Calculated results with some random noise added

At the approximate HSE06 level, the 1NN complex of an interstitial Na atom with substitutional C on the Si site in diamond cubic Si [Fd-3m] (remark: the host may rearrange around C_Si–Na_i(-1)) shows a transition level above valence band (+1/-1) of 0.97 eV.